# Learned estimates of DFT results for possibly hypothetical materials

We ran ML-DFT (r2SCAN) on TiMn₂Fe₂Mo₂C [F-43m, no. 216] and found that its shear modulus is 103 GPa.

We ran ML-DFT (r2SCAN) on BaInGa₂BSeS₅ [Cc, no. 9] and found that its shear modulus is 16 GPa.

We ran ML-DFT (r2SCAN) on Ba₂CaGa₂O₆ [I4/mmm, no. 139] and found that its shear modulus is 56 GPa.

When Mg₄Pd₅Sn₆ [R3m, no. 160] is calculated with ML-DFT (r2SCAN), the shear modulus is 29 GPa.